Rough figures, taken from calculations and perturbed at random

approximate HSE06 run on 4H-SiC (P63mc), complex of Ge in place of one Si atom and a missing Si atom (remark: Ge_Si–v_Si(+1) can rearrange into a lower defect; Ge_Si–v_Si(0) can rearrange into a lower defect; Ge_Si–v_Si can rearrange into a lower defect; at or just beyond a band edge in HSE06) finished: +1/0 transition level relative to the CBM (downward) = 3.36 eV
approximate HSE06 run on polar orthorhombic HfO2, first-neighbour pair formed by a single H interstitial and the Ti_Hf substitutional defect finished: ε(+1/0) referenced to the valence band edge = 3.8 eV